Sc6GeTe3S2 (#2); ML-r2SCAN meta-GGA; formation energy with spin-orbit coupling -1.6 eV/atom
NiTe3 (#12); ML-r2SCAN meta-GGA; mean sound speed 1.7 km/s
HfZrPtAg (#38); ML-r2SCAN meta-GGA; states at the Fermi level 0.7 per eV per atom
AgMgGaTe3 (#20); ML-r2SCAN+rVV10; cohesive energy 3.1 eV/atom
ordered CaCu2As0.5P1.5 (#115); ML-r2SCAN meta-GGA; wavelength (dip in reflectance) 588 nm
LaPdCu4 (#216); ML-r2SCAN meta-GGA; interband ε2 (1 eV) 32
RhPd12Pt3 (P4/mmm); ML-r2SCAN meta-GGA; states at Fermi level 1.4 per eV per atom
V2CrCu6 (#12); ML-r2SCAN meta-GGA; density 8.1 g/cm³
MgMoS4 (#187), terbium replacing magnesium, growth conditions giving the lowest defect formation energy; ML-r2SCAN+rVV10 with HSE06 band edges (remark: further charges may be stable); formation energy with Fermi level at valence band top (charge +1) 0.6 eV
Bi2AlSe4Cl (C2/m); ML-r2SCAN+rVV10 shifted to the HSE06 gap; direct absorption at 589 nm 0 per μm
S8H4NbO4 (#13); ML-r2SCAN+rVV10; universal anisotropy index 3
BMoSb6 (#2); ML-r2SCAN meta-GGA; resistivity times mean free path 60 ×10⁻¹⁶ Ω m²